- HfSSn₂ in Cmcm: ML-DFT (r2SCAN) least unscreened plasma energy over polarisations 1.93 eV
- AgIn₅Y₆ in C2/m: ML-r2SCAN+rVV10 transverse sound speed 2.01 km/s
- Li8V3H16O21 in P1: ML-r2SCAN+rVV10 density 2.18 g/cm³
- AsBCaO₅ in P3₁, T/K = 300: ML-DFT (r2SCAN) median speed (heat carriers) 2.94 km/s
- Ru₂Ta₃V in Amm2: ML-DFT (r2SCAN) estimated band gap with spin-orbit coupling 0.00 eV
- ordered Zr₀.₅Ti₁.₅TaAs in P4/mmm: ML-DFT (r2SCAN) interband ε2 (1.5 eV) 29.8
- CaPbS₄Sn₂ in P2₁/c, T/K = 300: ML-r2SCAN+rVV10 heat capacity weighted anharmonic linewidth percent of frequency 5.78
- BaCoO₈P₂ in R3̄: ML-r2SCAN+U shifted to the HSE06 gap refractive index at 589 nm 2.42
- CuSb₂Sc₄ in I4/mcm: ML-r2SCAN+rVV10 Young's modulus 107 GPa
- AuY₄Zn in P4/mmm: ML-r2SCAN+rVV10 Debye temperature 250 K
- zinc-blende BN(100) covered by BaZnF₄(010): ML-r2SCAN+rVV10 shortest distance across 1.45 Å
- PtRu₃ in Fm3̄m: ML-DFT (r2SCAN) reflectance (dip in reflectance) 73.6 %
- Cu₂GeSb in Pmn2₁: ML-DFT (r2SCAN) states at Fermi level 0.341 per eV per atom
- Ra2AgInO4 in P4/mmm: ML-DFT (r2SCAN) electron mass (along c) 0.40 m_e
- Mg4Zr5Ti15Sb12 in Pc: ML-DFT (r2SCAN) elastic constant (C12) 73 GPa
- Nb(110)/BaO(110) (rock salt structure) stack: ML-r2SCAN+rVV10 spacing 1.92 Å
- B₆NNi₁₂ in R3̄m: ML-DFT (r2SCAN) lowest plasma frequency 2.94 eV
- Ni₂PdTi₂ in C2/m: ML-DFT (r2SCAN) resistivity times mean free path along best axis 12.1 ×10⁻¹⁶ Ω m²
- Mg₂N₄WZn in I4̄2m: ML-r2SCAN shifted to the HSE06 gap refractive index at long wavelengths 2.31
- ClLu₂O₄Pr in P4/mmm: ML-DFT (r2SCAN) Debye temperature 302 K
- C₁₈H₁₂N₄O₄ in Pbam: ML-hybrid DFT (HSE06) birefringence 0.427
- NbNi₃Pt in C2/m: ML-DFT (r2SCAN) estimated band gap with spin-orbit coupling 0.00 eV
- EuIO in P4/nmm: ML-r2SCAN+rVV10 spin polarisation at Fermi level 100 %
- Mg12Pd3V in P4/mmm: ML-DFT (r2SCAN) resistivity times mean free path 18.5 ×10⁻¹⁶ Ω m²